Calculated results with some random noise added

At the approximate r2SCAN level, Ge_Si + V_Si complex carrying total charge -2 in 4H-SiC (unpaired electrons: 2) shows a rate-limiting migration barrier (within the (0 0 1) plane) of 3.13 eV.
According to approximate HSE06, tin migration by the interstitial mechanism in HfO2 in P21/c (monoclinic, charge 0) has a migration barrier (along [1 0 1]) of 1.91 eV.